CdS/GaAs0.625P0.375 on In0.875Ga0.125P(110) by ML-HSE06+SOC (remark: this method failed a lab check) => conduction band step from CdS to GaAs0.625P0.375 0.25 eV
AlxGa1−xAs (x = 0.125)–AlxGa1−xAs (x = 0.5) heterointerface on a (110) GaAs substrate by ML-HSE06+SOC (remark: this method failed a lab check) => conduction band step from Al0.125Ga0.875As to Al0.5Ga0.5As 0.28 eV
Ge0.90625Sn0.09375/GaAs0.6875P0.3125 on ZnSe(110) by ML-HSE06+SOC (remark: this method failed a lab check) => conduction band step from Ge0.90625Sn0.09375 to GaAs0.6875P0.3125 0.26 eV
AlAs–GaAs1−xPx (x = 0.3125) heterointerface on a (110) GaAs substrate by ML-HSE06+SOC (remark: this method failed a lab check) => conduction band step from AlAs to GaAs0.6875P0.3125 0.02 eV
In0.375Al0.625P0.9375Sb0.0625/Al0.375Ga0.625As0.5625P0.4375 on AlSb(110) by ML-HSE06+SOC (remark: this method failed a lab check) => conduction band step from In0.375Al0.625P0.9375Sb0.0625 to Al0.375Ga0.625As0.5625P0.4375 -0.19 eV
GaAs0.8125Sb0.1875/ZnSe on GaAs(001) by ML-HSE06+SOC (remark: this method failed a lab check) => conduction band step from GaAs0.8125Sb0.1875 to ZnSe 0.10 eV
AlAs0.5625P0.4375/In0.8125Al0.1875As on AlAs0.25Sb0.75(001) by ML-HSE06+SOC (remark: this method failed a lab check) => conduction band step from AlAs0.5625P0.4375 to In0.8125Al0.1875As -0.33 eV
In0.8125Al0.1875As/Al0.625Ga0.375As on In0.6875Ga0.3125P(001) by ML-HSE06+SOC (remark: this method failed a lab check) => conduction band step from In0.8125Al0.1875As to Al0.625Ga0.375As 0.68 eV
ZnTe/GaAs0.5P0.5 on GaAs(001) by ML-HSE06+SOC (remark: this method failed a lab check) => conduction band step from ZnTe to GaAs0.5P0.5 -0.38 eV
AlxGa1−xAs (x = 0.75)–Al0.25Ga0.75As0.375P0.625 heterointerface on a (001) GaAs substrate by ML-HSE06+SOC (remark: this method failed a lab check) => conduction band step from Al0.75Ga0.25As to Al0.25Ga0.75As0.375P0.625 -0.07 eV
ZnTe–InSb heterointerface on a (110) GaSb substrate by ML-HSE06+SOC (remark: this method failed a lab check) => conduction band step from ZnTe to InSb -0.75 eV
In0.3125Ga0.6875As0.5625P0.4375/Al0.75Ga0.25As0.875P0.125 on InP(001) by ML-HSE06+SOC (remark: this method failed a lab check) => conduction band step from In0.3125Ga0.6875As0.5625P0.4375 to Al0.75Ga0.25As0.875P0.125 0.37 eV